Task: estimate the ML-DFT-r2SCAN result for the crystalline tantalum trialuminide/amorphous hafnium oxide interface (remark: a learned potential made the glass).
Answer: unrelaxed work of separation 2.14 J/m²

Q: What does ML-DFT-r2SCAN give for the LaGa/amorphous silica interface (remark: a learned potential made the glass)?
A: The unrelaxed work of separation is 2.20 J/m².

Task: estimate the ML-DFT-r2SCAN result for the Ru$_{3}$Mo/amorphous silica interface (remark: a learned potential made the glass).
Answer: unrelaxed work of separation 1.09 J/m²

Task: estimate the ML-DFT-r2SCAN result for the largely disordered LuAl/amorphous hafnium oxide interface, with 4.5 interfacial O atoms per nm² (remark: a learned potential made the glass).
Answer: unrelaxed work of separation 3.85 J/m²

Task: estimate the ML-DFT-r2SCAN result for the largely disordered LuTi/amorphous alumina interface, with 2 interfacial O atoms per nm² (remark: a learned potential made the glass).
Answer: unrelaxed work of separation 4.36 J/m²

Task: estimate the ML-DFT-r2SCAN result for Zn3Lu on amorphous ZrO2 (remark: a learned potential made the glass).
Answer: unrelaxed work of separation 2.52 J/m²

Task: estimate the ML-DFT-r2SCAN result for the GaTi/amorphous hafnium silicate interface (remark: a learned potential made the glass).
Answer: unrelaxed work of separation 1.20 J/m²

Q: What does ML-DFT-r2SCAN give for Al3In on amorphous SiO2 (remark: a learned potential made the glass)?
A: The unrelaxed work of separation is 0.50 J/m².

Q: What does ML-DFT-r2SCAN give for the largely disordered Pt$_{3}$Tl/amorphous zirconia interface (remark: a learned potential made the glass)?
A: The unrelaxed work of separation is 1.01 J/m².

Q: What does ML-DFT-r2SCAN give for PtTc on amorphous HfO2 (remark: a learned potential made the glass)?
A: The unrelaxed work of separation is 2.19 J/m².

Q: What does ML-DFT-r2SCAN give for the crystalline Zr$_{3}$MoC$_{4}$/amorphous zirconia interface (remark: a learned potential made the glass)?
A: The unrelaxed work of separation is 2.07 J/m².

Q: What does ML-DFT-r2SCAN give for the largely disordered TiZr/amorphous zirconia interface, with 7 interfacial O atoms per nm² (remark: a learned potential made the glass)?
A: The unrelaxed work of separation is 3.57 J/m².

Task: estimate the ML-DFT-r2SCAN result for the Pt$_{3}$Cu/amorphous alumina interface (remark: a learned potential made the glass).
Answer: unrelaxed work of separation 1.35 J/m²

Task: estimate the ML-DFT-r2SCAN result for the crystalline Nb$_{3}$Ti/amorphous alumina interface, with 2 interfacial O atoms per nm² (remark: a learned potential made the glass).
Answer: unrelaxed work of separation 2.75 J/m²

Task: estimate the ML-DFT-r2SCAN result for crystalline Ag3Cu on amorphous ZrO2 (remark: a learned potential made the glass).
Answer: unrelaxed work of separation 0.54 J/m²

Task: estimate the ML-DFT-r2SCAN result for the Pb$_{3}$Sn/amorphous silica interface (remark: a learned potential made the glass).
Answer: unrelaxed work of separation 0.04 J/m²

Task: estimate the ML-DFT-r2SCAN result for crystalline HfAlN2 on amorphous HfSiO4 (remark: a learned potential made the glass).
Answer: unrelaxed work of separation 2.36 J/m²

Q: What does ML-DFT-r2SCAN give for the Cr$_{3}$Pt/amorphous hafnium silicate interface (remark: a learned potential made the glass)?
A: The unrelaxed work of separation is 1.47 J/m².

Q: What does ML-DFT-r2SCAN give for the W$_{3}$Si/amorphous alumina interface (remark: a learned potential made the glass)?
A: The unrelaxed work of separation is 1.56 J/m².

Q: What does ML-DFT-r2SCAN give for the crystalline LaTi/amorphous hafnium oxide interface (remark: a learned potential made the glass)?
A: The unrelaxed work of separation is 3.55 J/m².

Task: estimate the ML-DFT-r2SCAN result for the crystalline W$_{3}$Lu/amorphous hafnium oxide interface, with 2 interfacial O atoms per nm² (remark: a learned potential made the glass).
Answer: unrelaxed work of separation 3.78 J/m²

Task: estimate the ML-DFT-r2SCAN result for the largely disordered AgOs/amorphous alumina interface, with 2 interfacial O atoms per nm² (remark: a learned potential made the glass).
Answer: unrelaxed work of separation 1.68 J/m²

Q: What does ML-DFT-r2SCAN give for the Os$_{3}$Al/amorphous alumina interface, with 4.5 interfacial O atoms per nm² (remark: a learned potential made the glass)?
A: The unrelaxed work of separation is 2.32 J/m².

Task: estimate the ML-DFT-r2SCAN result for the IrSc/amorphous alumina interface (remark: a learned potential made the glass).
Answer: unrelaxed work of separation 3.18 J/m²